A fitted model's guesses for materials that may not exist (not calculations).

Formula, Space group, System, Theory, Remark, (+1/0) thermodynamic transition level above the valence band edge [eV]
beryllium oxide, P63mc, yttrium substituting for beryllium, ML-r2SCAN with HSE06 band edges, further charges may be stable, 7.20